Approximate values from a learned model (not first-principles results).

formula, symmetry, case, method, remark, result
β-(InxGa1−x)2O3 (x = 0.125)/β-Al0.25In0.5Ga1.25O3 heterojunction (substrate: β-Al0.25In0.25Ga1.5O3(001)), -, -, an ML model of a dielectric-dependent hybrid with spin–orbit coupling, this method failed a lab check, hole barrier from the first layer into the second -0.15 eV
ZrNi2Rh, Cmcm, (041) surface, ML-r²SCAN, -, work function 4.27 eV
Sn(100)/C40-structured VSi2(11−21), -, -, ML-r²SCAN+rVV10, this method failed a lab check, work of separation 1.61 J/m²
"a-SiBAlOxNy (Si:B:Al = 62:31:7, O:N = 48:52)", -, -, ML-r²SCAN+rVV10, a learned potential made the glass, formation energy -1.81 eV/atom
As1 Ca1 P1, "C2, No. 5", -, ML-r²SCAN, -, electronic permittivity 11.9
Ti2Al3V4Ga3, P3m1, -, ML-r²SCAN, -, plasma frequency 1.44 eV
O10 P4, "Pbca, No. 61", (100) surface, ML-r²SCAN+rVV10, -, surface energy 0.35 J/m²
Cu9 Ga1 La2 Pd4 Zn3, "P2/m, No. 10", -, ML-r²SCAN, -, shear modulus 42.8 GPa
Ca1 F5 Sn1, "C2/c, No. 15", "Ca/Sn site exchange, charge: 0", ML-r²SCAN+U, -, energy to exchange two nearby atoms 0.75 eV
Cu2 S1 Se3 Sn1 Zn1, "Cm, No. 8", "H in an interstitial position (H_i), in the growth regime where the defect forms most readily", ML-r²SCAN with HSE06 band edges, further charges may be stable, formation energy with Fermi level in mid gap 1.43 eV
Hf1 La2 O6 Ru1, "P21/c, No. 14", -, ML-r²SCAN and HSE06, -, electronic permittivity 5.12
Hg1 Mg2 Te3, "Cmc21, No. 36", Li substituting for Hg (Li_Hg), ML-HSE, further charges may be stable, transition level above valence band (0/-1) 0.19 eV
Cd2 Hg1 Ni1 S5, "Pmc21, No. 26", -, ML-HSE, -, static dielectric constant 13.1
Ca1 Ge1 O3, "Pnma, No. 62", Li in an interstitial position (Li_i), "an ML model of the study of a defect (r²SCAN, against HSE06's band edges)", further charges may be stable, "defect's formation energy in mid-gap, under the growth that favours it 1.31 eV"
amorphous Te52Si26Nb22 oxide, -, -, ML-r²SCAN+rVV10, a learned potential made the glass, density 4.55 g/cm³
Al3 N5 Sc2, "P21/c, No. 14", -, ML-r²SCAN, -, mean linear thermal expansion at 300 K 5.2 ppm/K
Ge3 P1 Ru4 Y2, "P4mm, No. 99", (111) surface, ML-r²SCAN, -, adsorption energy of H by r2SCAN -0.71 eV
TiB on GaN(000-1), -, -, ML-r²SCAN, -, interface energy -0.08 J/m²
In0.5Ga0.5As0.9375Sb0.0625/InxAl1−xAs (x = 0.8125) heterojunction (substrate: GaAs(001)), -, -, ML-HSE06 with spin–orbit coupling, this method failed a lab check, electron barrier from the first layer into the second 0.06 eV
As4 Mg1 Pd1 Rh2, "R-3m, No. 166", -, ML-r²SCAN, -, plasma frequency 3.96 eV
amorphous Sr33Si29Ta22Y16 oxide, -, -, ML-r²SCAN, a learned potential made the glass, estimated gap with tail states 4.16 eV
Fe(110)/1L GeS junction, -, -, ML-r²SCAN+rVV10 with HSE06 band edges, this method failed a lab check, electron barrier 1.09 eV
amorphous Si50Ti28Y22 oxide, -, -, ML-HSE, a learned potential made the glass, estimated gap with tail states 4.60 eV
Hg3 In8 Se14, "P1, No. 1", -, ML-HSE, -, electronic permittivity 6.92